Estimated by a model fitted to DFT

| formula | theory | work of separation [J/m2] |
|---|---|---|
| trigonal V6C5 (0001)/orthorhombic Fe3C (010) junction | ML-estimated r2SCAN+rVV10 | 5.25 |
| orthorhombic IrGe (001)/hexagonal close-packed Os (10-10) junction | ML-estimated r2SCAN+rVV10 | 4.03 |